A fitted model's guesses for possibly hypothetical materials (not calculations)

Calculations on amorphous Mg64Al20S16 oxide with ML-HSE06 (remark: a learned potential made the glass) yield a predicted E_gap (incl. tail states) of 4.96 eV.